Rough figures, taken from calculations and perturbed at random

crystal & case & theory & result \\
\hline
AlN (aluminum nitride) & nearest-neighbor O$_{\mathrm{N}}$–B$_{\mathrm{Al}}$ pair & approximate HSE06 & binding energy E$_b$ (neutral defects, positive means attraction) 1.47 eV \\
baddeleyite-type HfO$_2$ & nearest-neighbor Ta$_{\mathrm{Hf}}$–Sr$_{\mathrm{Hf}}$ pair & approximate HSE06 & binding energy E$_b$ ((Sr$_{\mathrm{Hf}}$–Ta$_{\mathrm{Hf}}$)$^{2-}$ from Sr$_{\mathrm{Hf}}^{2-}$ + Ta$_{\mathrm{Hf}}^{0}$, positive means attraction) 0.21 eV \\